Estimated by a model fitted to DFT

Q: What does surrogate HSE06 give for interstitial Mn atoms with charge 0 in SiC [F-43m] (3C)?
A: The migration energy is 2.55 eV.

Task: estimate the estimated r2SCAN result for Te_int(-2) in zinc-blende AlAs.
Answer: hopping barrier for long-range diffusion 1.25 eV

Task: estimate the estimated r2SCAN result for migration of interstitial W in ZnTe [F-43m] (zinc-blende, charge +3).
Answer: migration barrier 1.49 eV